monoclinic Ti$_{4}$AlPt$_{2}$Au [P2/m, #10], (001) surface by ML-DFT-r2SCAN → WF 4.37 eV
junction between In$_{0.125}$Al$_{0.4375}$Ga$_{0.4375}$As and AlP on a (001) InP substrate by ML-HSE06 + SOC (remark: this method failed a lab check) → electron barrier from In$_{0.125}$Al$_{0.4375}$Ga$_{0.4375}$As into AlP -0.32 eV
monoclinic Cs$_{2}$KCrSe$_{2}$O$_{12}$ [C2/m, #12] by ML-r2SCANh → E$_{form}$ -1.28 eV/atom
tetragonal lutetium vanadate (LuVO$_{4}$) [I4$_{1}$/amd, #141], H interstitial by ML-DD-RSH-CAM (remark: further charges may be stable) → (0/+) thermodynamic transition level above the valence band edge 3.34 eV
Zr3O [R32] by ML-DFT-r2SCAN → bulk resistivity at room temperature 102 μΩ cm
tetragonal dialuminum tritelluride (Al$_{2}$Te$_{3}$) [I4$_{1}$/amd, #141], Te-on-Al antisite by ML-DD-RSH-CAM (remark: further charges may be stable) → (0/+) thermodynamic transition level above the valence band edge 0.42 eV
monoclinic Sc$_{2}$NbTaN$_{4}$ [P2/m, #10] by ML-DFT-r2SCAN → E$_{form}$ -1.74 eV/atom
orthorhombic Hg$_{3}$CdSe$_{4}$ [Pmn2$_{1}$, #31], H interstitial by an ML model of the study of a defect (r2SCAN, against HSE06's band edges) (remark: further charges may be stable) → E$_{f}$(defect) at E$_{F}$ = (E$_{V}$ + E$_{C}$)/2 for the most favorable chemical potentials 0.65 eV
VTa3C2 [Pm] by ML-DFT-r2SCAN → E$_{form}$ -0.60 eV/atom
tetragonal CuAsSe$_{2}$ [I$\bar{4}$2d, #122], Br at the Se position, at the defect's most favorable μ limit by ML-r2SCAN with HSE06 band edges (remark: further charges may be stable) → formation energy (E$_{F}$ = E$_{g}$/2) 1.10 eV
orthorhombic CuLuS$_{2}$ [Pna2$_{1}$, #33], (210) surface by ML-r2SCAN+rVV10 → ionization energy 4.99 eV
Mo4SiGa4 [P-4m2], (100) surface by ML-RPBE → E$_{ads}$(N) from RPBE -0.60 eV
cubic magnesium indate (MgIn$_{2}$O$_{4}$) [Fd$\bar{3}$m, #227] by ML-DFT-r2SCAN → ε(0) 9.0
Rb2Sr3Pu3Sc4B3O24 [Pm] by ML-r2SCAN+rVV10 → CBM effective mass 15.3 m₀
junction between CaHfO$_{3}$ and La$_{x}$Bi$_{1-x}$ScO$_{3}$ (x = 0.5) on a (001) KTaO$_{3}$ substrate by an ML model of a dielectric-dependent hybrid + SOC (remark: this method failed a lab check) → hole barrier from CaHfO$_{3}$ into La$_{0.5}$Bi$_{0.5}$ScO$_{3}$ -1.31 eV
orthorhombic Mg$_{2}$Pt$_{2}$B [Cmce, #64], (221) surface by ML-DFT-PBEsol → E$_{surf}$ 1.36 J/m2
a-Te-Ge-Ga (21 at.% Ge and 11 at.% Ga, balance Te) by an ML model of a learned potential → ρ 5.30 g cm⁻³
a-Te-As-Ge-Se (26 at.% As, 7 at.% Ge and 7 at.% Se, balance Te) by ML-r2SCAN+D3 (remark: a learned potential made the glass) → energy of formation per atom 0.09 eV/atom
K2Pb2USe6 [C2/m] by ML-r2SCAN+rVV10, without spin-orbit coupling, averaged at 300 K, over all directions → avg. m$_{h}$* 1.15 m₀
orthorhombic Rh$_{4}$GeTe$_{3}$ [Cmcm, #63], (021) surface by ML-RPBE → E$_{ads}$(H) from RPBE -0.09 eV
amorphous Sb21Si7Se57Te15 by an ML model of a learned potential → ρ 4.80 g cm⁻³
Y6GaSe2Au3 [C2/m], neutral Ga vacancy, Ga-rich by ML-r2SCAN+rVV10 → defect formation enthalpy ΔH$_{f}$ 1.94 eV
triclinic Sr$_{3}$Zn$_{3}$Hg$_{2}$Au$_{11}$ [P1, #1] by ML-DFT-r2SCAN → predicted bandgap 0.00 eV
CaGa$_{4}$O$_{7}$ (20$\bar{1}$) [C2/c] on a CaCrO$_{4}$ (100) [I4$_{1}$/amd] substrate by ML-r2SCAN+rVV10 with HSE06 band edges → hole barrier from CaGa$_{4}$O$_{7}$ into CaCrO$_{4}$ 0.82 eV